Machine-learning estimates for known or invented materials (not first-principles results)

With ML-r2SCAN+rVV10 with HSE06 band edges, we obtain for Fm-3m LaBi(100) on R-3m AgInO2(01-12) (remark: this method failed a lab check) an electron barrier of -0.19 eV.

Calculations on Im-3m Nb(110) on I41/amd GdVO4(100) with ML-r2SCAN+rVV10 with HSE06 band edges (remark: this method failed a lab check; 4f levels left out) yield an electron barrier of 0.47 eV.

Calculations on LaZn₅ (101̄0) (P6/mmm) deposited on ScAlO₃ (100) (Pnma) with ML-r2SCAN+rVV10 with HSE06 band edges (remark: this method failed a lab check) yield an electron barrier of 1.98 eV.

With ML-r2SCAN+rVV10 with HSE06 band edges, we obtain for As (0001) (R3̄m) deposited on AlAs (100) (F4̄3m) (remark: this method failed a lab check) an electron barrier of 1.11 eV.

With ML-r2SCAN+rVV10 with HSE06 band edges, we obtain for WC (101̄1) (P6̄m2) deposited on CuGaO₂ (011̄2) (R3̄m) (remark: this method failed a lab check) an electron barrier of 0.83 eV.

With ML-r2SCAN+rVV10 with HSE06 band edges, we obtain for TaNi₂ (001) (I4/mmm) deposited on AgYTe₂ (001) (P4̄2₁m) (remark: this method failed a lab check) an electron barrier of 0.51 eV.

With ML-r2SCAN+rVV10 with HSE06 band edges, we obtain for Al (100) (Fm3̄m) deposited on LiBr (100) (Fm3̄m) (remark: this method failed a lab check) an electron barrier of 3.21 eV.

Calculations on Co₂FeAl (111) (Fm3̄m) deposited on Y₃GaO₆ (110) (Cmc2₁) with ML-r2SCAN+rVV10 with HSE06 band edges (remark: this method failed a lab check) yield an electron barrier of 1.69 eV.

With ML-r2SCAN+rVV10 with HSE06 band edges, we obtain for ScPd₃ (100) (Pm3̄m) deposited on GaN (112̄0) (P6₃mc), fit 3 (remark: this method failed a lab check) an electron barrier of 1.24 eV.

Calculations on Al (110) (Fm3̄m) deposited on ZrO₂ (100) (P4₂/nmc) with ML-r2SCAN+rVV10 with HSE06 band edges (remark: this method failed a lab check) yield an electron barrier of 0.98 eV.

With ML-r2SCAN+rVV10 with HSE06 band edges, we obtain for Cmce Ga(001) on R-3m RbSmS2(10-11) (remark: this method failed a lab check; 4f levels left out) an electron barrier of 0.69 eV.

Calculations on Ti (101̄0) (P6₃/mmc) deposited on SrTiO₃ (100) (Pm3̄m) with ML-r2SCAN+rVV10 with HSE06 band edges (remark: this method failed a lab check) yield an electron barrier of 0.21 eV.